Estimated by a model fitted to DFT

Fm-3m AgBr(100) on P4/nmm BiOCl(001) was studied in estimated r2SCAN+rVV10, where its work of separation (WoS) equals 0.44 J/m2.

Within estimated r2SCAN+rVV10, R-3m RbTbS2(10-14) on Fm-3m PbS(110) is found to have a work of separation (WoS) of 0.52 J/m2.

Within estimated r2SCAN+rVV10, cubic ZnSe(110) with an orthorhombic AgCuS(010) overlayer is found to have a work of separation (WoS) of 0.52 J/m2.

Within estimated r2SCAN+rVV10, fcc Al(100) with a tetragonal PdHg(101) overlayer is found to have a work of separation (WoS) of 2.53 J/m2.